# Neural-network predictions for known or invented materials (not first-principles results)

[ML-r²SCAN+rVV10 with HSE06 band edges] P63/mmc Zr(10-11) on R-3m Ca3P2O8(0001), fit 2 (remark: this method failed a lab check): n-type barrier height = 2.60 eV
[ML-r²SCAN+rVV10 with HSE06 band edges] Fm-3m Co2MnGe(100)/P-3m1 BaMg2As2(0001) stack (remark: this method failed a lab check): n-type barrier height = 0.25 eV